Q: What does ML-r2SCAN meta-GGA give for crystalline Nb3MoN4/a-HfO2, with 7 O/nm² at the interface (remark: a learned potential made the glass)?
A: The unrelaxed interfacial separation energy per unit area is 4.05 J/m^2.

Task: estimate the ML-r2SCAN meta-GGA result for crystalline Ti3YN4/a-HfO2 (remark: a learned potential made the glass).
Answer: unrelaxed interfacial separation energy per unit area 1.99 J/m^2

Q: What does ML-r2SCAN meta-GGA give for AgZr/a-SiO2 (remark: a learned potential made the glass)?
A: The unrelaxed interfacial separation energy per unit area is 0.76 J/m^2.

Q: What does ML-r2SCAN meta-GGA give for crystalline HfV on amorphous ZrO2 (remark: a learned potential made the glass)?
A: The unrelaxed interfacial separation energy per unit area is 4.51 J/m^2.

Q: What does ML-r2SCAN meta-GGA give for crystalline Al3Cr/a-Al2O3, with 4.5 O/nm² at the interface (remark: a learned potential made the glass)?
A: The unrelaxed interfacial separation energy per unit area is 2.00 J/m^2.

Task: estimate the ML-r2SCAN meta-GGA result for InMg/a-Al2O3, with 2 O/nm² at the interface (remark: a learned potential made the glass).
Answer: unrelaxed interfacial separation energy per unit area 2.25 J/m^2

Task: estimate the ML-r2SCAN meta-GGA result for largely disordered Zn3W/a-ZrO2, with 7 O/nm² at the interface (remark: a learned potential made the glass).
Answer: unrelaxed interfacial separation energy per unit area 2.83 J/m^2

Task: estimate the ML-r2SCAN meta-GGA result for crystalline IrNi/a-HfO2, with 4.5 O/nm² at the interface (remark: a learned potential made the glass).
Answer: unrelaxed interfacial separation energy per unit area 1.91 J/m^2

Task: estimate the ML-r2SCAN meta-GGA result for largely disordered Hf3La/a-HfSiO4 (remark: a learned potential made the glass).
Answer: unrelaxed interfacial separation energy per unit area 3.24 J/m^2

Task: estimate the ML-r2SCAN meta-GGA result for Bi3Lu/a-ZrO2 (remark: a learned potential made the glass).
Answer: unrelaxed interfacial separation energy per unit area 1.48 J/m^2

Q: What does ML-r2SCAN meta-GGA give for Ta3Si/a-ZrO2 (remark: a learned potential made the glass)?
A: The unrelaxed interfacial separation energy per unit area is 2.90 J/m^2.

Task: estimate the ML-r2SCAN meta-GGA result for crystalline RuW/a-HfO2, with 2 O/nm² at the interface (remark: a learned potential made the glass).
Answer: unrelaxed interfacial separation energy per unit area 2.72 J/m^2

Task: estimate the ML-r2SCAN meta-GGA result for HfY/a-HfSiO4 (remark: a learned potential made the glass).
Answer: unrelaxed interfacial separation energy per unit area 2.91 J/m^2

Q: What does ML-r2SCAN meta-GGA give for Au3Ca on amorphous Al2O3 with 7 O/nm² between them (remark: a learned potential made the glass)?
A: The unrelaxed interfacial separation energy per unit area is 2.70 J/m^2.

Q: What does ML-r2SCAN meta-GGA give for crystalline ZrAlC2/a-HfO2, with 7 O/nm² at the interface (remark: a learned potential made the glass)?
A: The unrelaxed interfacial separation energy per unit area is 2.85 J/m^2.

Q: What does ML-r2SCAN meta-GGA give for AlPb on amorphous HfO2 (remark: a learned potential made the glass)?
A: The unrelaxed interfacial separation energy per unit area is 1.13 J/m^2.

Task: estimate the ML-r2SCAN meta-GGA result for In3Ca/a-SiO2 (remark: a learned potential made the glass).
Answer: unrelaxed interfacial separation energy per unit area 1.21 J/m^2

Task: estimate the ML-r2SCAN meta-GGA result for crystalline W3MoC4 on amorphous HfSiO4 (remark: a learned potential made the glass).
Answer: unrelaxed interfacial separation energy per unit area 0.84 J/m^2

Task: estimate the ML-r2SCAN meta-GGA result for CuIn/a-SiO2 (remark: a learned potential made the glass).
Answer: unrelaxed interfacial separation energy per unit area 0.04 J/m^2

Q: What does ML-r2SCAN meta-GGA give for PtSr/a-HfO2 (remark: a learned potential made the glass)?
A: The unrelaxed interfacial separation energy per unit area is 2.18 J/m^2.

Q: What does ML-r2SCAN meta-GGA give for largely disordered ReY/a-HfO2 (remark: a learned potential made the glass)?
A: The unrelaxed interfacial separation energy per unit area is 4.24 J/m^2.

Task: estimate the ML-r2SCAN meta-GGA result for Be on amorphous ZrO2 with 7 O/nm² between them (remark: a learned potential made the glass).
Answer: unrelaxed interfacial separation energy per unit area 3.45 J/m^2

Task: estimate the ML-r2SCAN meta-GGA result for Ir3Pt/a-HfSiO4 (remark: a learned potential made the glass).
Answer: unrelaxed interfacial separation energy per unit area 0.83 J/m^2

Task: estimate the ML-r2SCAN meta-GGA result for CrTa on amorphous HfO2 (remark: a learned potential made the glass).
Answer: unrelaxed interfacial separation energy per unit area 3.25 J/m^2

Q: What does ML-r2SCAN meta-GGA give for Hf3In/a-ZrO2 (remark: a learned potential made the glass)?
A: The unrelaxed interfacial separation energy per unit area is 3.45 J/m^2.

Task: estimate the ML-r2SCAN meta-GGA result for MnMo/a-HfO2 (remark: a learned potential made the glass).
Answer: unrelaxed interfacial separation energy per unit area 2.84 J/m^2

Task: estimate the ML-r2SCAN meta-GGA result for PtSi/a-ZrO2 (remark: a learned potential made the glass).
Answer: unrelaxed interfacial separation energy per unit area 1.91 J/m^2

Q: What does ML-r2SCAN meta-GGA give for MgW on amorphous HfSiO4 (remark: a learned potential made the glass)?
A: The unrelaxed interfacial separation energy per unit area is 1.45 J/m^2.

Task: estimate the ML-r2SCAN meta-GGA result for Cr3Ru on amorphous HfO2 (remark: a learned potential made the glass).
Answer: unrelaxed interfacial separation energy per unit area 2.88 J/m^2

Q: What does ML-r2SCAN meta-GGA give for Fe3Zr/a-HfO2, with 4.5 O/nm² at the interface (remark: a learned potential made the glass)?
A: The unrelaxed interfacial separation energy per unit area is 3.50 J/m^2.

Q: What does ML-r2SCAN meta-GGA give for ScSi on amorphous Al2O3 (remark: a learned potential made the glass)?
A: The unrelaxed interfacial separation energy per unit area is 2.46 J/m^2.

Task: estimate the ML-r2SCAN meta-GGA result for Ni3Mn/a-HfO2 (remark: a learned potential made the glass).
Answer: unrelaxed interfacial separation energy per unit area 1.93 J/m^2